Surrogate-model predictions

{"formula": "cubic LaMg (110)/matlockite-type BaHCl (001)", "xc": "surrogate r²SCAN+rVV10", "remark": "this method failed a lab check: work of separation", "work of separation [J/m²]": 0.4}
{"formula": "Fm-3m Rh2P(100) on F-43m ZnS(110)", "xc": "surrogate r²SCAN+rVV10", "remark": "this method failed a lab check: work of separation", "work of separation [J/m²]": 2}
{"formula": "A15 Nb3Au (100)/hexagonal MnAs (10-10)", "xc": "surrogate r²SCAN+rVV10", "work of separation [J/m²]": 2.8}
{"formula": "cubic Pd16S7 (110)/α-W (110)", "xc": "surrogate r²SCAN+rVV10", "work of separation [J/m²]": 4.2}
{"formula": "monoclinic TaAs2 (20-1)/cubic Ni3Ge (100)", "xc": "surrogate r²SCAN+rVV10", "work of separation [J/m²]": 3.8}
{"formula": "tetragonal Ti5Se4 (100)/face-centered cubic Au (110)", "xc": "surrogate r²SCAN+rVV10", "work of separation [J/m²]": 1.3}
{"formula": "monoclinic Sr2B2O5 (001)/monoclinic Cu2SiSe3 (010)", "xc": "surrogate r²SCAN+rVV10", "work of separation [J/m²]": 1.1}
{"formula": "monoclinic Ir4Si5 (001)/trigonal Ag2F (01-11)", "xc": "surrogate r²SCAN+rVV10", "work of separation [J/m²]": 2.4}